Machine-learning estimates, not calculations

β-Si3N4 (P63/m), nearest-neighbour pair of the Hf-on-Si substitution and P occupying one Si site; ML-predicted HSE06 (remark: shallow levels aren't counted); transition level above valence band (-2/-3) 4.89 eV
β-Ga2O3, Si substituting for Ga immediately neighbouring Se occupying one O site; estimated HSE06 (remark: shallow levels aren't counted); transition level above valence band (+5/+3) 0.5 eV
hexagonal La2O3, Be_La-Ca_La pair; surrogate HSE06 (remark: shallow levels aren't counted); transition level above valence band (-3/-4) 5.16 eV
wurtzite GaN, complex of a Sr_Ga substitution and substitutional Sr on the Ga sublattice; surrogate HSE06 (remark: shallow levels aren't counted); ε(0/-1) − E_V 0.77 eV
diamond cubic Si, Pt_Si-Cu_i complex; ML-HSE06 (remark: shallow levels aren't counted); energy of the +1/0 transition above the valence band top 0.47 eV
cuprite Cu2O, 1NN complex of interstitial Be with Na occupying one Cu site; estimated HSE06 (remark: shallow levels aren't counted); thermodynamic charge transition level (+1/0) from the valence band 1.49 eV
rhombohedral LaAlO3, Ba on Al's site next to Si on La's site; surrogate HSE06 (remark: shallow levels aren't counted); E(+3/+2) − E_VBM 0.17 eV
bixbyite In2O3, indium vacancy beside gallium on the oxygen site; ML-HSE06 (remark: shallow levels aren't counted); transition level above valence band (+1/0) 2.48 eV